Predictions of a model fitted to DFT for materials that may not exist

ML-r2SCAN meta-GGA predicts that tetragonal Si2Pd3Cu (P4/mmm) has an unscreened Drude plasma energy of 6.1 eV.
ML-r2SCAN meta-GGA predicts that BaPtY (Pnma) has an unscreened Drude plasma energy of 2.4 eV.
ML-r2SCAN+rVV10 predicts that Y8SnTe3S3 (R-3m) has an unscreened Drude plasma energy of 2.2 eV.
ML-r2SCAN meta-GGA predicts that tetragonal BaCu4Al2 (I4/mcm) has an unscreened Drude plasma energy of 4.5 eV.
ML-r2SCAN meta-GGA predicts that tetragonal BaSr2Ag2 (P4/mbm) has an unscreened Drude plasma energy of 2.3 eV.
ML-r2SCAN meta-GGA gives triclinic Ba2Th2Zr6Al3Zn (P-1) an unscreened Drude plasma energy of 2.1 eV.
ML-r2SCAN meta-GGA predicts that NdSnIn (Pca21) has an unscreened Drude plasma energy of 2.0 eV.
ML-r2SCAN meta-GGA gives monoclinic NAu2Ge2 (C2/m) an unscreened Drude plasma energy of 3.8 eV.
ML-r2SCAN meta-GGA predicts that trigonal SrY5Ti5Fe3Ag6 (P-3) has an unscreened Drude plasma energy of 2.1 eV.
ML-r2SCAN meta-GGA gives cubic TiPdAuGa (F-43m) an unscreened Drude plasma energy of 4.4 eV.
ML-r2SCAN meta-GGA gives Sr2Hf3Ga5Si5 (P-6m2) an unscreened Drude plasma energy of 3.1 eV.
ML-r2SCAN meta-GGA gives triclinic BaRh4Sn4 (P1) an unscreened Drude plasma energy of 2.3 eV.
ML-r2SCAN meta-GGA predicts that rhombohedral Rh5AgIn6 (R3c) has an unscreened Drude plasma energy of 4.4 eV.
ML-r2SCAN meta-GGA gives tetragonal Au2MoNi (P4/mmm) an unscreened Drude plasma energy of 5.4 eV.
ML-r2SCAN meta-GGA predicts that hexagonal MgRhAs (P-62m) has an unscreened Drude plasma energy of 4.4 eV.
ML-r2SCAN meta-GGA gives monoclinic La6Au2CN (P2_1/c) an unscreened Drude plasma energy of 2.1 eV.
ML-r2SCAN meta-GGA predicts that CaCu3Sn2 (C2/m) has an unscreened Drude plasma energy of 4.4 eV.
ML-r2SCAN meta-GGA gives ZrMnSi2 (P4/nmm) an unscreened Drude plasma energy of 2.5 eV.
ML-r2SCAN meta-GGA predicts that La2Rh4P3 (I-4m2) has an unscreened Drude plasma energy of 2.1 eV.
ML-r2SCAN meta-GGA predicts that hexagonal CaNi2Al9 (P6/mmm) has an unscreened Drude plasma energy of 4.4 eV.
ML-r2SCAN meta-GGA gives Ba2Cu2Au (Cmmm) an unscreened Drude plasma energy of 3.9 eV.
ML-r2SCAN meta-GGA predicts that tetragonal La6Ti3Sn3Pt4Rh4 (I-4m2) has an unscreened Drude plasma energy of 2.1 eV.
ML-r2SCAN meta-GGA predicts that monoclinic K5Co3Cu14Se16 (C2/m) has an unscreened Drude plasma energy of 1.2 eV.
ML-r2SCAN meta-GGA predicts that orthorhombic Ru4MgB3 (Pmmm) has an unscreened Drude plasma energy of 5.1 eV.
ML-r2SCAN+rVV10 predicts that orthorhombic NbSb (Pmma) has an unscreened Drude plasma energy of 2.9 eV.
ML-r2SCAN meta-GGA gives orthorhombic Mg5Hg6Ga (Immm) an unscreened Drude plasma energy of 7.5 eV.
ML-r2SCAN meta-GGA predicts that monoclinic La3Cu2Al4 (C2/m) has an unscreened Drude plasma energy of 2.7 eV.
ML-r2SCAN meta-GGA predicts that cubic Ti2NH (Fd-3m) has an unscreened Drude plasma energy of 3.3 eV.
ML-r2SCAN meta-GGA gives triclinic CaRuPt7 (P-1) an unscreened Drude plasma energy of 3.8 eV.
ML-r2SCAN meta-GGA predicts that tetragonal ZrIn8 (I4/mmm) has an unscreened Drude plasma energy of 5.0 eV.
ML-r2SCAN meta-GGA gives rhombohedral LuTaC2 (R-3m) an unscreened Drude plasma energy of 3.6 eV.
ML-r2SCAN meta-GGA gives tetragonal YFeGe (P4/nmm) an unscreened Drude plasma energy of 2.5 eV.